Predictions of a model fitted to DFT for real and hypothetical materials (not calculations).

## RuIr3In4 [P-3m1]
ML-r²SCAN+rVV10 results
enthalpy of formation: -0.11 eV/atom

## amorphous 82Y2O3-18Nb2O5 (mol%)
ML-r²SCAN+rVV10 results
remark: a learned potential made the glass
dens.: 5.17 g cm⁻³

## Mn2ZrO4 [P4122], (210) surface, from the bulk band edges
ML-r²SCAN+U results
ionization potential (IP): 4.76 eV

## AlTe2 [P-62c], (0001) slab
ML-r²SCAN+rVV10 results
E_surf: 0.14 J m-2

## single-layer MoSSe (Se side down) contacted by Ti3C2Cl2
ML-r²SCAN+rVV10 results
energy per unit area to separate the interface into unrelaxed slabs: 0.29 J m-2

## Sr2GeSe2S2 [Ama2]
ML-r²SCAN+rVV10 results
bulk modulus: 39.3 GPa

## Rb2CaUSe4 [P2/m], (10-2) slab, from the bulk band edges
ML-r²SCAN+rVV10 results
ionization potential (IP): 3.50 eV

## Si0.8125Ge0.1875/ZnS0.6875Te0.3125 on Si0.125Ge0.875(110)
ML-HSE06 with spin–orbit coupling results
remark: this method failed a lab check
CBM of ZnS0.6875Te0.3125 relative to Si0.8125Ge0.1875: 0.32 eV

## amorphous 50Ta2O5-33Y2O3-17In2O3 (mol%)
ML-r²SCAN+rVV10 results
remark: a learned potential made the glass
dens.: 7.13 g cm⁻³

## YBiCr2O8 [F222]
ML-HSE06 results
ε∞: 5.04

## YbCd12In [Ima2]
ML-r²SCAN results
enthalpy of formation: -0.11 eV/atom

## Cu(111) on LaScO3(100) (orthorhombic perovskite structure)
ML-r²SCAN+rVV10 results
remark: this method failed a lab check
interfacial work of separation: 1.18 J m-2

## CaGe2VO6 [P312], Ge vacancy
ML-HSE06 results
remark: further charges may be stable
donor level (+1/0) above Ev: 0.35 eV

## ZnAlGaTe2S2 [P1]
ML-r²SCAN results
bulk modulus: 40.9 GPa

## Hf4ZnGa2Co3NiPd2 [Pm]
ML-r²SCAN results
Drude plasma energy ħΩ_p: 2.34 eV

## NbAs(001) [I41md]/CdSe(100) [F-43m] junction
ML-r²SCAN+rVV10 results
remark: this method failed a lab check
interfacial work of separation: 2.53 J m-2

## CeMoF6 [Fm-3m]
ML-GW (G0W0@r²SCAN) results
estimated energy band gap: 4.08 eV

## ZnO2H2(001) [P212121]/SrO(100) [Fm-3m] junction
ML-r²SCAN+rVV10 results
remark: this method failed a lab check
interfacial work of separation: 1.15 J m-2

## AcTaO4 [I41/a], vacant O site
ML-HSE06 results
remark: further charges may be stable
donor level (+1/0) above Ev: 3.90 eV

## Sr3Ag8TiNb3O13 [P-1]
ML-HSE06 results
estimated energy band gap: 0.00 eV

## KCo3Al6Si2 [P4mm], (211) surface
ML-r²SCAN results
work function Φ: 3.72 eV

## MoS2(0001) [R3m]/CdSe(100) [F-43m] junction
ML-r²SCAN+rVV10 results
remark: this method failed a lab check
interfacial work of separation: 0.29 J m-2

## FrNO2F2 [Cmcm]
ML-r²SCAN+rVV10 results
electron effective mass m*: 3.7 m_0

## Sr2SnO4 [I4/mmm], Sr migration by the vacancy mechanism, charge: 2, path: the easiest
ML-HSE06 on a learned potential's paths results
diffusion barrier: 1.27 eV

## yttrium sesquichloride [C2/m]
ML-r²SCAN+rVV10 results
effective hole mass: 5.7 m_0

## CuPd(110) on Fe2P-structured Pd2Si(0001)
ML-r²SCAN+rVV10 results
remark: this method failed a lab check
interfacial work of separation: 3.19 J m-2

## CdGaF6 [Fm-3m]
ML-r²SCAN results
remark: without LO-TO splitting
highest phonon wavenumber at q = 0 (without LO–TO splitting): 573 1/cm

## Na(100) [Im-3m]/Al4C3(0001) [R-3m] junction
ML-r²SCAN+rVV10 results
remark: this method failed a lab check
interfacial work of separation: 0.38 J m-2

## Pb4MnAl11Pd16 [Cm]
ML-r²SCAN+rVV10 results
enthalpy of formation: -0.66 eV/atom

## ZnCdSe2 [P-4m2], (112) surface
ML-r²SCAN results
OOH adsorption energy using the regularized-restored SCAN (r²SCAN) functional: 4.28 eV

## R-3 ZnTiO3(0001) on P42/mnm GeO2(101)
ML-r²SCAN+rVV10 with HSE06 band edges results
VBM of ZnTiO3 relative to GeO2: 1.87 eV

## Lu8Al15Cu5Pt12 [Pc]
ML-r²SCAN results
electrical resistivity at 300 K: 36.8 μΩ·cm